Output of a DFT surrogate for real and hypothetical materials (not calculations).

Formula, Symmetry, Method, "(e31,f²/ε)_max [GPa]"
monoclinic TlMgPO₄, P2₁, ML-DFT (r2SCAN), 1.2